crystal; space group; method; result
LaRu4As12; Pc; ML-r2SCAN; sunlight absorbed by an opaque piece 56.3 %
SrLaMgSnP; Cmc21; ML-r2SCAN + spin-orbit coupling; conduction spin splitting 0.4 meV
GaN/In0.0625Al0.9375N on Al0.0625Ga0.9375N(0001); -; ML-HSE06 + spin-orbit coupling; predicted first layer's gap 3.25 eV
Li₆MgTeSe₃; #14; ML-r2SCAN+rVV10; universal anisotropy index 0.38